compound  space group  method  result
orthorhombic Ga9 Y2 Zn3  Cmcm, no. 63  ML-DFT-r2SCAN  predicted Eg (with SOC) 0.0 eV
triclinic B6 Cd1 O18 S1 Zn5  P1̄, no. 2  ML-DFT-r2SCAN  width of the largest phonon bandgap 172 cm-1
rhombohedral F12 Na1 Tl2 V3  R3̄m, no. 166  ML-r2SCAN+U  electron effective mass mn* (density of states) 7 m0
rhombohedral As4 Cd1 In4 Se1  R3m, no. 160  ML-DFT-r2SCAN  r2SCAN-calculated gap in the absence of spin-orbit effects 0.1 eV
Al5ZnGa4  C2/m  ML-DFT-r2SCAN  interband part of Im ε(ω) at a photon energy of 2 eV 25
La3GaSi18Pd24F5  Amm2  ML-DFT-r2SCAN  interband part of Im ε(ω) at a photon energy of 0.5 eV 44
triclinic Ba1 Ge2 Ni1 O12 W2  P1̄, no. 2  ML-DFT-r2SCAN  site magnetic moment (max.) 1.7 μ_B
monoclinic Mn1 Ni1 O12 V4  C2, no. 5  ML-r2SCAN+U  predicted band gap volume deformation potential 3.8 eV